Within ML-r²SCAN+U, tetragonal Rb2V3O8 (P4bm) is found to have a hydrostatic pressure coefficient of the energy gap of -24 meV/GPa.